Learned estimates of DFT results for real and hypothetical materials

| Crystal | Symmetry | Case | Theory | Remark | Result |
|---|---|---|---|---|---|
| In4S4Si | Pa-3 | S-on-In antisite defect | ML-HSE06 | further charges may be stable | charge-state transition level (+/0) referenced to the VBM 0.84 eV |
| Cu(001) on Ga2O3(010) (β-gallia structure) | - | - | ML-r²SCAN+rVV10 with HSE06 band edges | - | electron injection barrier 1.26 eV |
| a-W-N-Si (27 at.% N and 16 at.% Si, balance W, mass density 2.027 g cm⁻³) | - | - | ML-r²SCAN+rVV10 | a learned potential made the glass | Young's modulus E 203 GPa |
| CaGe2 | Pnma | - | ML-GW (G₀W₀@HSE06) | - | estimated E_gap 0.69 eV |
| BaIn2O4 | P21/m | Pb on O's site | ML-HSE06 | further charges may be stable | charge-state transition level (+/0) referenced to the VBM 2.78 eV |
| NiPdSi2(012) surface | Pmc21 | - | ML-r2SCAN | - | workfunction 4.75 eV |
| ZnH2C4O4 | C2/c | substitutional B on the C site | an ML model of the study of a defect (r²SCAN, against HSE06's band edges, with one trapped carrier's self-interaction removed) | further charges may be stable | formation energy of the defect with the Fermi level at mid-gap, under growth conditions that favour it 2.37 eV |
| LuNa2O8PW | P21/c | - | ML-r2SCAN | - | rigidity modulus 32.2 GPa |
| P2Te6Zr | R3 | at a temperature of 300 K | ML-r²SCAN+rVV10 | - | lattice thermal conductivity κ_pure of isotopically pure material 1.66 W/(m·K) |
| H5C4N3 | Cmc21 | - | ML-r2SCAN | - | rigidity modulus 6.6 GPa |
| CaF6MgMn(10-11) surface | P-6 | - | ML-r²SCAN+rVV10 | - | surface energy γ 0.83 J/m^2 |
| AsPSiZn | I212121 | As vacancy defect | ML-r²SCAN with HSE06 band edges | further charges may be stable | charge-state transition level (+/0) referenced to the VBM 0.66 eV |
| I4MoW(100) surface | Cmc21 | - | ML-r2SCAN | - | E_vac − E_VBM 5.94 eV |
| BaFIPbTe | P4/nmm | - | ML-r2SCAN | - | estimated E_gap 1.47 eV |
| Rh(Mn) alloy at 850 K | - | - | ML-r2SCAN | - | free energy change per solute atom on segregation from the bulk to grain boundaries -0.12 eV |
| Na0.5Ag0.5NbO3/LaAlO3 on NdGaO3(001) | - | - | an ML model of a dielectric-dependent hybrid with spin–orbit coupling | this method failed a lab check | valence band offset Ev(Na0.5Ag0.5NbO3) − Ev(LaAlO3) 0.86 eV |